Estimates for ideal, clean interfaces

hexagonal NbB<sub>2</sub>(11-20) on hexagonal VB<sub>2</sub>(10-11) by ML-r2SCAN+rVV10 -> work of separation 3.56 J/m²
I4/mcm Hf2Ge(112) on Fm-3m Cu(111) by ML-r2SCAN+rVV10 -> work of separation 3.33 J/m²
tetragonal CuAu(001) on tetragonal PbBrF(001) by ML-r2SCAN+rVV10 (remark: this method failed a lab check: work of separation) -> work of separation 0.69 J/m²
I4/mmm ZrH2(101) on I4/mcm V5Si3(101) by ML-r2SCAN+rVV10 -> work of separation 2.84 J/m²
R-3m Sb2Te2Se(0001) on R-3m Ca2PI(0001) by ML-r2SCAN+rVV10 -> work of separation 0.17 J/m²
P4/mmm CoPt(100) on Pnma Ni2Si(001) by ML-r2SCAN+rVV10 -> work of separation 4.07 J/m²
Pm-3n Mo3Ga(100) on Fm-3m Cu(110) by ML-r2SCAN+rVV10 -> work of separation 4.08 J/m²
hexagonal Co(0001) on tetragonal TaTe<sub>4</sub>(100) by ML-r2SCAN+rVV10 -> work of separation 1.27 J/m²
Cmcm TiSi2(021) on Fm-3m Pt(100) by ML-r2SCAN+rVV10 -> work of separation 5.05 J/m²
cubic RhSi(100) on cubic Ca(110) by ML-r2SCAN+rVV10 -> work of separation 2.25 J/m²
tetragonal TaP(101) on rhombohedral Ba<sub>3</sub>As<sub>2</sub>O<sub>8</sub>(0001) by ML-r2SCAN+rVV10 (remark: this method failed a lab check: work of separation) -> work of separation 0.36 J/m²
Re(0001) deposited on TaN(10−10) (tungsten carbide type) by ML-r2SCAN+rVV10 (remark: this method has passed no lab check, and failed one on pairs that react) -> work of separation 3.15 J/m²
Fm-3m Pt(100) on P4/mmm NbIr(110) by ML-r2SCAN+rVV10 -> work of separation 6.72 J/m²
tetragonal In(110) on tetragonal Pd<sub>4</sub>S(001) by ML-r2SCAN+rVV10 -> work of separation 3.23 J/m²
orthorhombic CoB(001) on cubic LaMg<sub>3</sub>(111) by ML-r2SCAN+rVV10 -> work of separation 3.18 J/m²
Cmcm NbB(010) on Pnnm Zr2Se(100) by ML-r2SCAN+rVV10 -> work of separation 2.82 J/m²